Machine-learning estimates, not calculations

formula & method & remark & interfacial work of separation [J/m²] \\
\hline
P42/n Zr3Si(110) on Pnnm Pd2B(101) & ML-predicted r²SCAN+rVV10 & - & 4.26 \\
P6$_{3}$mc CdSe(11$\bar{2}$0) with a C2/m TaSb$_{2}$(20$\bar{1}$) overlayer & ML-predicted r²SCAN+rVV10 & this method failed a lab check: work of separation & 0.45 \\
Fm$\bar{3}$m Co(100) with a Pm$\bar{3}$m FeRh(100) overlayer & ML-predicted r²SCAN+rVV10 & - & 5.27 \\
Fm$\bar{3}$m MnS(100) with a P31c Si$_{3}$N$_{4}$(10$\bar{1}$0) overlayer & ML-predicted r²SCAN+rVV10 & - & 1.45 \\
Pm$\bar{3}$m ZrRu(111) with an Im$\bar{3}$m Fe(110) overlayer & ML-predicted r²SCAN+rVV10 & - & 4.13 \\
Cu2ZnGeS4(001) (I-42m) with a CdCN2(01-12) (R-3m) overlayer & ML-predicted r²SCAN+rVV10 & - & 0.58 \\
I41/amd YSi2(001) on Fm-3m Ag(111) & ML-predicted r²SCAN+rVV10 & - & 1.87 \\
I$\bar{4}$2m Cu$_{2}$CdSiTe$_{4}$(001) with an I$\bar{4}$2d MgSiAs$_{2}$(101) overlayer & ML-predicted r²SCAN+rVV10 & - & 0.84 \\
P63/mmc Zr(0001) on Pm-3m TiRu(111) & ML-predicted r²SCAN+rVV10 & - & 4.68 \\
P6$_{3}$mc InN(11$\bar{2}$0) with an Im$\bar{3}$m Na(110) overlayer & ML-predicted r²SCAN+rVV10 & this method failed a lab check: work of separation & 1.21 \\
P$\bar{3}$m1 Ni$_{2}$In$_{3}$(0001) with an Im$\bar{3}$m Mo(110) overlayer & ML-predicted r²SCAN+rVV10 & - & 3.09 \\
F$\bar{4}$3m ZnTe(110) with a P$\bar{4}$m2 AlInAs$_{2}$(100) [zincblende (110)] overlayer & ML-predicted r²SCAN+rVV10 & - & 1.31 \\
P4/nmm SmSF(001) with a P6/mmm SrPd$_{5}$(0001) overlayer & ML-predicted r²SCAN+rVV10 & this method failed a lab check: work of separation & 1.66 \\
C2/m Ga$_{2}$O$_{3}$(100) with a Fd$\bar{3}$m Fe$_{3}$O$_{4}$(110) overlayer & ML-predicted r²SCAN+rVV10 & this method failed a lab check: work of separation & 1.06 \\
R-3m Y2C(0001) on P63mc CdSe(10-10) & ML-predicted r²SCAN+rVV10 & this method failed a lab check: work of separation & 1.79 \\
Pm$\bar{3}$m ThTe(110) with a Pnma TiB(101) overlayer & ML-predicted r²SCAN+rVV10 & - & 2.46 \\